Estimates for ideal, clean interfaces

{"compound": "cubic Co₂MnSi(211) grown on hexagonal WC(112̄0)", "method": "estimated r2SCAN+rVV10", "work of separation [J m⁻²]": 4.09}
{"compound": "cubic Mo₃Si(110) grown on L21 Co₂MnGe(110)", "method": "estimated r2SCAN+rVV10", "work of separation [J m⁻²]": 4.73}
{"compound": "P4/mcc TaTe4(100) on Cmcm Zr3AlN(021)", "method": "estimated r2SCAN+rVV10", "work of separation [J m⁻²]": 1.85}
{"compound": "Fm-3m NaI(100) on F-43m Li2AgSb(100)", "method": "estimated r2SCAN+rVV10", "work of separation [J m⁻²]": 0.6}
{"compound": "Fm-3m ThP(100) on Pnnm CuSe2(101)", "method": "estimated r2SCAN+rVV10", "work of separation [J m⁻²]": 1.84}
{"compound": "cubic CoSi₂(110) grown on L12 CuAu₃(110)", "method": "estimated r2SCAN+rVV10", "work of separation [J m⁻²]": 2.56}
{"compound": "cubic Cs₂SnCl₆(111) grown on 4H-CdBr₂(0001)", "method": "estimated r2SCAN+rVV10", "work of separation [J m⁻²]": 0.22}
{"compound": "monoclinic Ni₃Sn₄(201̄) grown on monoclinic NbAs₂(001)", "method": "estimated r2SCAN+rVV10", "work of separation [J m⁻²]": 2.29}